Rough figures, taken from calculations and perturbed at random.

If approximate r2SCAN is used for AlN on GaN(0001) with Cl incorporated interstitially at the interface (areal density 2.85 × 10¹⁴ cm⁻²), the resulting energy relative to the main interface site (as an interstitial, in the interior of AlN) is about 0.42 eV.
With exchange and correlation described by approximate HSE06, the metastable transition level below conduction band (0/-1) for a V_Hf-W_Hf pair in HfZrO4 (hafnium zirconium oxide) (Pc, no. 7, ordered alloy) (remark: W_Hf–v_Hf can rearrange into a lower defect; a level of W_Hf–v_Hf may be missing) is 3.64 eV.
In this work, the electron barrier from the first layer into the second for InAs0.25P0.75/InAs0.125P0.875 on InP(001) at the approximate HSE06 + SOC level is about 0.2 eV.
In approximate HSE06, the transition level below conduction band (-2/-3) associated with Mg on B's site next to a vacancy of B in BN (F-43m) (remark: Mg_B–v_B can rearrange into a lower defect) is about 2.75 eV.
For the binding energy (positive if they attract) (between neutral defects) of Cd on Ga's site next to Si on Ga's site in wurtzite GaN (P63mc), approximate HSE06 yields 3.4 eV.
Result for a Si_B-O_N pair in cubic BN, approximate HSE06 level, transition level above valence band (+2/0): 3.93 eV.
The approximate HSE06 result for the transition level above valence band (+3/+2) of C on N's site next to Mg on Si's site in β-Si3N4 (P63/m) (remark: C_N–Mg_Si(+3) can rearrange into a lower defect; C_N–Mg_Si can rearrange into a lower defect) is about 0.08 eV.
For R-3m RbTbS2(10-14) on P21/c As2Se3(010) (remark: 4f levels left out), the valence offset (film less substrate) expected from approximate r²SCAN+rVV10 with HSE06 band edges is 0.2 eV.
Note on Pm-3m YPt3(111) on P-3m1 SnS2(0001) (remark: this method failed a lab check: a barrier's change between two metals on one substrate): hole barrier with approximate r²SCAN+rVV10 with HSE06 band edges is 2.0 eV.
In the case of Fe migration by the interstitial mechanism in Al2O3 (C2/m, θ-phase, charge +3, unpaired electrons: 5), the migration barrier (along [0 1 0]) from approximate HSE06 is about 0.39 eV.
Q: What is the approximate PBE0 metastable transition level above valence band (-2/-3) for a V_Si-V_N pair in beta-Si3N4? A: about 2.64 eV.
In this work, the shift of the electron barrier for In for Ge in plane 4 (site 5, with 3 Ge and 1 Si as neighbours) at a contact of amorphous Ti0.50(Si,Ge)0.50 on Si0.5Ge0.5, wide sample 6 at the approximate r²SCAN (VASP, relaxed, spin orbit: False) level is about 0.25 eV.
Method: approximate r²SCAN+rVV10 with HSE06 band edges; property: hole barrier from the lower sheet into the upper; structure: a bilayer with In2Se3-tet on top of SiH (remark: this method failed a lab check: barrier for holes); value: 0.03 eV.
The approximate r²SCAN+rVV10 with HSE06 band edges functional places the conduction offset (film less substrate) for R-3 MgPdF6(01-12) on Fdd2 PtF4(010) at -0.7 eV.
